formula & space group & functional & result \\
\hline
Al(001) on ZrSiO4(100) (zircon structure) & - & ML-r²SCAN+rVV10 with HSE06 band edges & n-type barrier height 1.48 eV \\
LiInTeI4 & I4/m & ML-HSE06 & estimated VBM–CBM gap 2.32 eV \\
Pu2H2Br3Cl & P3m1 & ML-r²SCAN+rVV10 & hole eff. mass 28.4 m0 \\
Hf2Mn2CdGeO9 & P-42m & ML-r²SCANh & εs 20.2 \\